Machine-learning estimates, not calculations

Compound; Case; Method; Result
diamond cubic silicon; vanadium interstitial adjacent to the potassium interstitial; ML-predicted HSE06 hybrid DFT; E_bind ((K(i)-vanadium(i))^•• formed from K(i)^• + vanadium(i)^•, positive means attraction) -0.01 eV
hexagonal boron nitride; copper interstitial adjacent to boron-site scandium; ML-predicted HSE06 hybrid DFT; E_bind ((Sc(B)-Cu(i))′ formed from Sc(B)^× + Cu(i)′, positive means attraction) 1.57 eV